# Estimates from a network trained on simulations for real and hypothetical materials

β-Al1.25In0.25Ga0.5O3/β-Al0.75In0.5Ga0.75O3 on β-AlGaO3(010) | an ML model of a dielectric-dependent hybrid+SOC (remark: this method failed a lab check) | VBO (β-Al₁.₂₅In₀.₂₅Ga₀.₅O₃ relative to β-Al₀.₇₅In₀.₅Ga₀.₇₅O₃) -0.24 eV
Y₀.₅Bi₀.₅Sc₀.₇₅Lu₀.₂₅O₃/AgTaO₃ interface on a (001) SrTiO₃ substrate | an ML model of a dielectric-dependent hybrid+SOC (remark: this method failed a lab check) | VBO (Y₀.₅Bi₀.₅Sc₀.₇₅Lu₀.₂₅O₃ relative to AgTaO₃) 0.48 eV
LaGaO3/CaSn0.5Ge0.5O3 on AgNbO3(001) | an ML model of a dielectric-dependent hybrid+SOC (remark: this method failed a lab check) | VBO (LaGaO₃ relative to CaSn₀.₅Ge₀.₅O₃) 0.48 eV
β-(In₀.₁₂₅Ga₀.₈₇₅)₂O₃/β-Al₀.₂₅In₀.₅Ga₁.₂₅O₃ interface on a (010) β-Al₀.₂₅In₀.₂₅Ga₁.₅O₃ substrate | an ML model of a dielectric-dependent hybrid+SOC (remark: this method failed a lab check) | VBO (β-In₀.₂₅Ga₁.₇₅O₃ relative to β-Al₀.₂₅In₀.₅Ga₁.₂₅O₃) -0.16 eV
β-AlGaO₃/β-Al₀.₂₅In₀.₂₅Ga₁.₅O₃ interface on a (001) β-Ga₂O₃ substrate | an ML model of a dielectric-dependent hybrid+SOC (remark: this method failed a lab check) | VBO (β-AlGaO₃ relative to β-Al₀.₂₅In₀.₂₅Ga₁.₅O₃) -0.12 eV
β-(Al₀.₂₅Ga₀.₇₅)₂O₃/β-Al₀.₂₅In₀.₂₅Ga₁.₅O₃ interface on a (010) β-In₀.₂₅Ga₁.₇₅O₃ substrate | an ML model of a dielectric-dependent hybrid+SOC (remark: this method failed a lab check) | VBO (β-Al₀.₅Ga₁.₅O₃ relative to β-Al₀.₂₅In₀.₂₅Ga₁.₅O₃) 0.07 eV
La₀.₅Bi₀.₅Al₀.₂₅Sc₀.₇₅O₃/PbHf₀.₂₅Ti₀.₇₅O₃ interface on a (001) SrTiO₃ substrate | an ML model of a dielectric-dependent hybrid+SOC (remark: this method failed a lab check) | VBO (La₀.₅Bi₀.₅Al₀.₂₅Sc₀.₇₅O₃ relative to PbHf₀.₂₅Ti₀.₇₅O₃) -0.14 eV
β-AlIn0.25Ga0.75O3/β-Ga2O3 on β-AlGaO3(010) | an ML model of a dielectric-dependent hybrid+SOC (remark: this method failed a lab check) | VBO (β-AlIn₀.₂₅Ga₀.₇₅O₃ relative to β-Ga₂O₃) -0.04 eV
Sr₀.₅Pb₀.₅Sn₀.₇₅Ti₀.₂₅O₃/LaAlO₃ interface on a (001) SrTiO₃ substrate | an ML model of a dielectric-dependent hybrid+SOC (remark: this method failed a lab check) | VBO (Sr₀.₅Pb₀.₅Sn₀.₇₅Ti₀.₂₅O₃ relative to LaAlO₃) 0.74 eV
La0.5Y0.5InO3/K0.5Na0.5SbO3 on Ba0.5Sr0.5Hf0.75Ti0.25O3(001) | an ML model of a dielectric-dependent hybrid+SOC (remark: this method failed a lab check) | VBO (La₀.₅Y₀.₅InO₃ relative to K₀.₅Na₀.₅SbO₃) 0.39 eV
β-AlIn0.25Ga0.75O3/β-Al0.75In0.5Ga0.75O3 on β-Al2S3(−201) | an ML model of a dielectric-dependent hybrid+SOC (remark: this method failed a lab check) | VBO (β-AlIn₀.₂₅Ga₀.₇₅O₃ relative to β-Al₀.₇₅In₀.₅Ga₀.₇₅O₃) -0.35 eV
β-Al₀.₂₅In₀.₅Ga₁.₂₅O₃/β-AlGaO₃ interface on a (010) β-Al₀.₂₅Ga₁.₇₅O₃ substrate | an ML model of a dielectric-dependent hybrid+SOC (remark: this method failed a lab check) | VBO (β-Al₀.₂₅In₀.₅Ga₁.₂₅O₃ relative to β-AlGaO₃) 0.18 eV
PbZr₀.₂₅Ti₀.₇₅O₃/La₀.₅Bi₀.₅Al₀.₂₅Lu₀.₇₅O₃ interface on a (001) KTa₀.₂₅Sb₀.₇₅O₃ substrate | an ML model of a dielectric-dependent hybrid+SOC (remark: this method failed a lab check) | VBO (PbZr₀.₂₅Ti₀.₇₅O₃ relative to La₀.₅Bi₀.₅Al₀.₂₅Lu₀.₇₅O₃) -0.14 eV
SrSnO₃/Ba₀.₅Sr₀.₅HfO₃ interface on a (001) Ba₀.₅Sr₀.₅Hf₀.₂₅Sn₀.₇₅O₃ substrate | an ML model of a dielectric-dependent hybrid+SOC (remark: this method failed a lab check) | VBO (SrSnO₃ relative to Ba₀.₅Sr₀.₅HfO₃) -0.16 eV
K₀.₅Ag₀.₅NbO₃/Ba₀.₅Sr₀.₅GeO₃ interface on a (001) SrTiO₃ substrate | an ML model of a dielectric-dependent hybrid+SOC (remark: this method failed a lab check) | VBO (K₀.₅Ag₀.₅NbO₃ relative to Ba₀.₅Sr₀.₅GeO₃) 0.18 eV
Ba₀.₅Pb₀.₅Hf₀.₇₅Sn₀.₂₅O₃/BaZr₀.₇₅Ti₀.₂₅O₃ interface on a (001) LaScO₃ substrate | an ML model of a dielectric-dependent hybrid+SOC (remark: this method failed a lab check) | VBO (Ba₀.₅Pb₀.₅Hf₀.₇₅Sn₀.₂₅O₃ relative to BaZr₀.₇₅Ti₀.₂₅O₃) 0.56 eV
BaZrO₃/Sr₀.₅Pb₀.₅HfO₃ interface on a (001) LaInO₃ substrate | an ML model of a dielectric-dependent hybrid+SOC (remark: this method failed a lab check) | VBO (BaZrO₃ relative to Sr₀.₅Pb₀.₅HfO₃) -1.12 eV
BiScO₃/SrSn₀.₅Ti₀.₅O₃ interface on a (001) GdScO₃ substrate | an ML model of a dielectric-dependent hybrid+SOC (remark: this method failed a lab check) | VBO (BiScO₃ relative to SrSn₀.₅Ti₀.₅O₃) 1.17 eV
β-Al1.5Ga0.5O3/β-Al1.25Ga0.75O3 on β-Al0.25In0.25Ga1.5O3(−201) | an ML model of a dielectric-dependent hybrid+SOC (remark: this method failed a lab check) | VBO (β-Al₁.₅Ga₀.₅O₃ relative to β-Al₁.₂₅Ga₀.₇₅O₃) -0.08 eV
SrSn₀.₇₅Ti₀.₂₅O₃/K₀.₅Na₀.₅TaO₃ interface on a (001) SrSn₀.₇₅Ti₀.₂₅O₃ substrate | an ML model of a dielectric-dependent hybrid+SOC (remark: this method failed a lab check) | VBO (SrSn₀.₇₅Ti₀.₂₅O₃ relative to K₀.₅Na₀.₅TaO₃) -0.30 eV
β-AlIn0.25Ga0.75O3/β-Al1.5Ga0.5O3 on β-Ga2O3(010) | an ML model of a dielectric-dependent hybrid+SOC (remark: this method failed a lab check) | VBO (β-AlIn₀.₂₅Ga₀.₇₅O₃ relative to β-Al₁.₅Ga₀.₅O₃) 0.05 eV
β-Ga₂O₃/β-(Al₀.₁₂₅Ga₀.₈₇₅)₂O₃ interface on a (010) β-AlIn₀.₅Ga₀.₅O₃ substrate | an ML model of a dielectric-dependent hybrid+SOC (remark: this method failed a lab check) | VBO (β-Ga₂O₃ relative to β-Al₀.₂₅Ga₁.₇₅O₃) -0.03 eV
PbHf₀.₇₅Sn₀.₂₅O₃/SrHfO₃ interface on a (001) CaZrO₃ substrate | an ML model of a dielectric-dependent hybrid+SOC (remark: this method failed a lab check) | VBO (PbHf₀.₇₅Sn₀.₂₅O₃ relative to SrHfO₃) 1.11 eV
β-Al0.25In0.5Ga1.25O3/β-Al0.75In0.25GaO3 on β-In0.25Ga1.75O3(−201) | an ML model of a dielectric-dependent hybrid+SOC (remark: this method failed a lab check) | VBO (β-Al₀.₂₅In₀.₅Ga₁.₂₅O₃ relative to β-Al₀.₇₅In₀.₂₅GaO₃) 0.26 eV
PbTiO3/CaTiO3 on La0.5Y0.5ScO3(001) | an ML model of a dielectric-dependent hybrid+SOC (remark: this method failed a lab check) | VBO (PbTiO₃ relative to CaTiO₃) 1.02 eV
Ca₀.₅Pb₀.₅SnO₃/Sr₀.₅Pb₀.₅HfO₃ interface on a (001) BiSc₀.₂₅In₀.₇₅O₃ substrate | an ML model of a dielectric-dependent hybrid+SOC (remark: this method failed a lab check) | VBO (Ca₀.₅Pb₀.₅SnO₃ relative to Sr₀.₅Pb₀.₅HfO₃) -0.20 eV
Ca0.5Pb0.5HfO3/SrSnO3 on BiInO3(001) | an ML model of a dielectric-dependent hybrid+SOC (remark: this method failed a lab check) | VBO (Ca₀.₅Pb₀.₅HfO₃ relative to SrSnO₃) 1.54 eV
YLuO₃/BiScO₃ interface on a (001) CaSnO₃ substrate | an ML model of a dielectric-dependent hybrid+SOC (remark: this method failed a lab check) | VBO (YLuO₃ relative to BiScO₃) -0.39 eV
CaSn₀.₂₅Ti₀.₇₅O₃/Pb₀.₅Sr₀.₅TiO₃ interface on a (001) BaZr₀.₅Sn₀.₅O₃ substrate | an ML model of a dielectric-dependent hybrid+SOC (remark: this method failed a lab check) | VBO (CaSn₀.₂₅Ti₀.₇₅O₃ relative to Pb₀.₅Sr₀.₅TiO₃) -0.85 eV
NaNbO3/AgTaO3 on SrTiO3(001) | an ML model of a dielectric-dependent hybrid+SOC (remark: this method failed a lab check) | VBO (NaNbO₃ relative to AgTaO₃) -0.70 eV
BaTiO₃/PbZrO₃ interface on a (001) Ba₀.₅Pb₀.₅Hf₀.₇₅Sn₀.₂₅O₃ substrate | an ML model of a dielectric-dependent hybrid+SOC (remark: this method failed a lab check) | VBO (BaTiO₃ relative to PbZrO₃) -0.40 eV
Ba₀.₅Pb₀.₅HfO₃/SrHfO₃ interface on a (001) Sr₀.₅Ca₀.₅ZrO₃ substrate | an ML model of a dielectric-dependent hybrid+SOC (remark: this method failed a lab check) | VBO (Ba₀.₅Pb₀.₅HfO₃ relative to SrHfO₃) 0.90 eV